ML-r2SCAN+rVV10 predicts that glassy (Ta0.75Nb0.25)2O5 (remark: a learned potential made the glass) has a Young's modulus of 85 GPa. ML-r2SCAN+rVV10 predicts that glassy La-Zn-O (cation ratio La:Zn = 64:36) (remark: a learned potential made the glass) has a Young's modulus of 78 GPa. ML-r²SCAN gives melt-quenched amorphous copper-silicon-phosphorus (76 at.% Cu, 12 at.% Si and 12 at.% P) (remark: a learned potential made the glass; the modulus is about 15% above a fully relaxed glass's) a Young's modulus of 96 GPa. ML-r2SCAN+rVV10 predicts that amorphous Si41As26Sb33 (remark: a learned potential made the glass) has a Young's modulus of 49.4 GPa. ML-r2SCAN+rVV10 gives glassy tin-germanium-sulfur (11 at.% Sn, 73 at.% Ge and 16 at.% S) (remark: a learned potential made the glass) a Young's modulus of 67 GPa. ML-r2SCAN+rVV10 gives glassy Al-doped ZrO2 (17 cation % Al) (remark: a learned potential made the glass) a Young's modulus of 142 GPa. ML-r2SCAN+rVV10 gives glassy B-Y-Hf-O (cation ratio B:Y:Hf = 67:22:11) (remark: a learned potential made the glass) a Young's modulus of 77 GPa. ML-r2SCAN+rVV10 predicts that glassy sodium-indium-selenium (55 at.% Na, 22 at.% In and 23 at.% Se) (remark: a learned potential made the glass) has a Young's modulus of 27.3 GPa. ML-r2SCAN+rVV10 predicts that glassy Nb-doped K2O (17 cation % Nb) (remark: a learned potential made the glass) has a Young's modulus of 27.4 GPa. ML-r2SCAN+rVV10 predicts that amorphous La64Nb36 oxide (remark: a learned potential made the glass) has a Young's modulus of 78 GPa. ML-r2SCAN+rVV10 predicts that glassy Si-Mg-Al-O (cation ratio Si:Mg:Al = 61:20:19) (remark: a learned potential made the glass) has a Young's modulus of 84 GPa. ML-r2SCAN+rVV10 predicts that amorphous Ge63Te18S19 (remark: a learned potential made the glass) has a Young's modulus of 45.5 GPa.